Values estimated by a neural network for known or invented materials:

According to ML-r2SCAN, BaPdSe<sub>2</sub>O<sub>6</sub> (C2/c, No. 15) has an electron Fröhlich coupling constant of 7.1.
At the ML-r2SCAN level, ScBe<sub>2</sub>BiO<sub>6</sub> (R3, No. 146) shows an electron Fröhlich coupling constant of 1.66.